Machine-learning estimates (not first-principles results)

In0.125Ga0.875As0.6875P0.3125/In0.25Al0.75As0.1875Sb0.8125 on GaSb(110)
functional: ML-HSE06+SOC
remark: this method failed a lab check
conduction band discontinuity ΔEc (positive if higher in In₀.₂₅Al₀.₇₅As₀.₁₈₇₅Sb₀.₈₁₂₅): 1.33 eV

Se₂Si [Ibam, No. 72], Cr substitutional on Si (Cr_Si)
functional: ML-HSE06
remark: further charges may be stable
(0/−1) defect level above the top of the valence band: 0.99 eV

Co₂Ge₂La [I4/mmm, No. 139], Ge/Co site exchange, charge: 0
functional: ML-r2SCAN
ΔE for site exchange of a nearby atom pair: 2.41 eV

Cu₂Ga₃ [P-3m1, No. 164], Ga/Cu site exchange, charge: 0
functional: ML-r2SCAN
ΔE for site exchange of a nearby atom pair: 0.79 eV

SeZn [P6₃mc, No. 186], N substitutional on Se (N_Se)
functional: an ML model of the study of a defect (r2SCAN, against HSE06's band edges)
remark: further charges may be stable
defect formation energy for a midgap Fermi level, minimized over the allowed atomic chemical potentials: 1.63 eV

CFe₂O₈SiTl [Cmcm, No. 63]
functional: ML-HSE06, on the structure from r2SCAN+U
optical permittivity ε_opt: 3.84

amorphous Fe49B21P13Co17
functional: ML-r2SCAN
remark: a learned potential made the glass; the modulus is about 15% above a fully relaxed glass's
Young's modulus of elasticity: 178 GPa

crystalline Cr₃Hf on a-ZrO₂
functional: ML-r2SCAN
remark: a learned potential made the glass
unrelaxed work of separation: 4.21 J m⁻²

FeTe [P4/mmm, No. 123]
functional: ML-r2SCAN
αV/3 at room temperature: 15.7 ppm/°C

As₂Bi₂Ca₅ [Cmce, No. 64]
functional: ML-r2SCAN+rVV10
plasma frequency: 1.94 eV

AlONH2 [P1]
functional: an ML model of an optimally tuned hybrid
predicted bandgap energy: 7.28 eV

GeN₄Sn₂Zn [P1, No. 1]
functional: ML-HSE06
formation energy per atom: 0.10 eV per atom

Si₀.₂₈₁₂₅Ge₀.₇₁₈₇₅/Si₀.₀₆₂₅Ge₀.₉₃₇₅ grown on InP(001)
functional: ML-HSE06+SOC
remark: this method failed a lab check
valence band discontinuity ΔEv (positive if higher in Si₀.₂₈₁₂₅Ge₀.₇₁₈₇₅): -0.12 eV

Cd3As2S6 [I-43m], (110) surface
functional: ML-r2SCAN+rVV10
E_vac − E_VBM: 6.09 eV

Pm-3m BaSnO₃ (100)/P-3m1 Rb₂PtC₂ (11-20), fit 2
functional: ML-r2SCAN+rVV10
remark: this method failed a lab check
work per unit area to separate the interface into two free surfaces: 1.22 J m⁻²

IrNbSb [P2₁, No. 4]
functional: ML-r2SCAN
remark: without LO-TO splitting
ω_max(Γ): 234 cm⁻¹

BaIrLaMn₃O₁₀ [Cmcm, No. 63]
functional: ML-r2SCAN+U
formation energy per atom: -2.26 eV per atom

CaGa₆InSc [R3m, No. 160]
functional: ML-r2SCAN
shear modulus μ: 30.9 GPa

BaSb on amorphous ZrO2 with 7 O/nm² between them
functional: ML-r2SCAN
remark: a learned potential made the glass; this method failed a lab check
effective work function of the metal on the dielectric: 4.13 eV

amorphous SiO₂/HfO₂ interface modified by an oxide layer of 50 at.% Eu and 50 at.% In on a cation basis
functional: ML-r2SCAN
remark: a learned potential made the glass; this method failed a lab check; the HfO2 is largely crystalline
Vt shift: -0.300 V

GeI₂ [P6₃/mmc, No. 194], (10-10)-oriented surface
functional: ML-r2SCAN+rVV10
E_vac − E_VBM: 5.80 eV

Mg₂N₄SrW [Fddd, No. 70], interstitial Sr diffusion, ion charge: 2, path: the easiest
functional: ML-HSE06 on a learned potential's paths
migration barrier: 0.73 eV

a-Zr₀.₉Ca₀.₁O₁.₉/Si heterojunction
functional: ML-r2SCAN with hybrid band edges
remark: a learned potential made the glass; this method failed a lab check
conduction-edge offset (Zr₀.₉Ca₀.₁O₁.₉ relative to Si): 1.22 eV

MnPt₉Sc₂ [P4/mmm, No. 123]
functional: ML-r2SCAN
electrical resistivity at 300 K: 19.2 μΩ cm